Approximate values: calculated results with some random noise added.

Note on Al in place of Ga or In at the interface of In0.25Ga0.75As on GaAs(001) (1.56×10¹⁴ per cm²): energy relative to the main interface site (in place of Ga, in the seventh atomic layer of GaAs) with approximate DFT-r2SCAN is 0.00 eV.
With the approximate PBE0 functional, the binding energy (positive if they attract) (In_Hf(-1) + Sr_Hf(0) → In_Hf–Sr_Hf(-1)) for In on Hf's site next to Sr on Hf's site in monoclinic HfO2 (P21/c) (remark: the host may rearrange around In_Hf–Sr_Hf(-1); the host may rearrange around Sr_Hf(0)) works out to about 0.91 eV.
The approximate HSE06 with spin–orbit coupling number for the electron barrier from the first layer into the second of the ZnSe–CdxMg1−xS (x = 0.6875) heterointerface, coherently strained to (001)-oriented GaAs is about -0.4 eV.
In this work, the electron barrier from the lower sheet into the upper for MgI2 on CaFI at the approximate r2SCAN+rVV10 with HSE06 band edges level is -0.87 eV.
For vacancy-mediated silicon diffusion on the zinc sublattice in zinc-blende ZnSe (neutral charge state), the top of the highest hop in which the guest moves at the approximate DFT-HSE06 level of theory is 2.1 eV.
For reference, the approximate r2SCAN with hybrid band edges electron barrier for an a-Al0.9La0.1O1.5 gate dielectric on monolayer MoTe2 (remark: a learned potential made the glass; this method failed its lab check) is 1.8 eV.
For a nearest-neighbor C_Al–Y_Al pair in sapphire (alumina) (remark: the host may rearrange around C_Al–Y_Al(+3)), we find the approximate DFT-r2SCAN binding energy (positive if they attract) (C_Al(+2) + Y_Al(+1) → C_Al–Y_Al(+3)) to be about 0.2 eV.
For a vacancy of La next to a vacancy of O in hexagonal La2O3 (P-3m1) (remark: the host may rearrange around v_La–v_O(0)), the approximate DFT-HSE06 metastable transition level above valence band (0/-1) is 0.75 eV.
